Rough figures, taken from calculations and perturbed at random.

At the approximate HSE06 level, the conduction band offset ΔEc (positive if lower in GaAs) for the interface of Al0.5Ga0.5As on GaAs(001) is about 0.29 eV.
As for F_O–V_O in α-quartz germanium dioxide (P3121), the complex binding energy for neutral defects (> 0 is attractive) with approximate HSE06 comes out at about 0.77 eV.
Density functional theory with approximate HSE06 puts the Em along [0 1 0] for Sn_i diffusion in orthorhombic yttrium fluoride (q=+4) at about 2.08 eV.
Here the Em along [0 1 0] for V_O-mediated S_O diffusion in θ-alumina (q=0) (remark: At the highest saddle the closed shell isn't the lowest electronic state) is given by approximate HSE06 as about 4.3 eV.
The approximate r2SCAN prediction for the energy of an interstitial at the interface relative to the main interface site of the lithium interstitial defect at the interface formed by Si0.5Ge0.5 on the (110) face of silicon (1.19×10¹⁴ cm⁻²) (remark: the alloy is an ordered stand-in) is 0.0 eV.
At the approximate HSE06 level, the metastable triple acceptor level (-2/-3) below Ec for Al_Hf–Sr_Hf in polar orthorhombic hafnium oxide (Pca21) is 4.31 eV.
